Approximate values from a learned model for materials that may not exist

Cu$_{6}$CaO$_{8}$ in C2/m, neutral O monovacancy (V$_\text{O}$), O-rich conditions by ML-r²SCAN+U -> formation enthalpy 1.51 eV
TiZr$_{2}$O$_{6}$ in P4$_{2}$/mnm, neutral O monovacancy (V$_\text{O}$), O-rich conditions by ML-r2SCAN meta-GGA -> formation enthalpy 6.19 eV
Ru$_{4}$Ag$_{3}$O$_{12}$ in R3, neutral O monovacancy (V$_\text{O}$), O-rich conditions by ML-r2SCAN meta-GGA -> formation enthalpy 1.67 eV
Sr(NO3)2 in Pa-3, neutral O vacancy, O-rich by ML-r²SCANh -> formation enthalpy 1.46 eV